Estimates from a network trained on simulations for known or invented materials:

According to ML-r²SCAN+rVV10, Ge1 S1 Si1 (space group P6₃/mmc, #194) has a ratio of bulk modulus to shear modulus of 1.58.